GaInSrF$_6$ in #149 / ML-r²SCAN shifted to the HSE06 gap / estimated onset above band gap 0.225 eV
CaNiZr$_2$O$_6$ in #148, at 300 kelvin / ML-r²SCAN+U / isochoric heat capacity 2.54 MJ/(m³ K)
La2Rh5Ga5 in Pmmm / ML-r2SCAN / interband ε2 (1.25 eV) 25.1
Zr2PdZn5 in Cmcm / ML-r2SCAN / reflectance (633 nm) 58.6 %
AlMnPO in #26 / ML-r2SCAN / log moment slope with log volume 0.24
ZnCoFePd in #47 / ML-r2SCAN / interband ε2 (2 eV) 20.9
Hg$_2$Rb$_2$Te$_2$O in #12 / ML-r2SCAN / r2SCAN gap without the coupling 1.11 eV
Ac$_3$GdO$_6$ in #32, at 300 kelvin / ML-r2SCAN / lattice thermal conductivity in 100 nm grains 1.83 W/(m K)